Estimated by a model fitted to DFT

crystal & space group & system & method & remark & result \\
\hline
bixbyite In2O3 & Ia-3 & Br on O's site next to F on O's site & ML-HSE06 & shallow levels aren't counted & +4/+2 thermodynamic level (from VBM) 0.08 eV \\
diamond (C) & - & Ga replacing a C atom next to a missing C atom & ML-predicted HSE06 & shallow levels aren't counted & transition level above valence band (-2/-3) 4.26 eV \\
monoclinic HfO2 & - & N interstitial directly beside a vacancy on the O sublattice & ML-predicted HSE06 & shallow levels aren't counted & transition level above valence band (+4/+3) 1.29 eV \\
baddeleyite (ZrO2) & - & Ni_i-O_i pair & ML-HSE06 & shallow levels aren't counted & transition level above valence band (-1/-2) 3.6 eV \\
rutile TiO2 & P42/mnm & first-neighbour pair formed by the Sr-on-Ti substitution and one Fe atom in place of a host Ti atom & ML-predicted HSE06 & shallow levels aren't counted & E(0/-1) − E_VBM 0.83 eV \\
HfZrO4 & Pc & complex of carbon in place of one hafnium atom and a nitrogen interstitial, an ordered alloy & ML-predicted HSE06 & shallow levels aren't counted & -3/-5 charge-state transition energy above the VBM 5.29 eV \\
wurtzite AlN & - & interstitial Ni atom with the Cl_i defect as its nearest neighbour & ML-HSE06 & shallow levels aren't counted & transition level above valence band (+2/+1) 1.67 eV \\
crystalline InGaZnO4, with Ga and Zn ordered in rows & - & interstitial F beside a La_Ga substitution & ML-predicted HSE06 & shallow levels aren't counted & 0/-1 level relative to the VBM 0.97 eV \\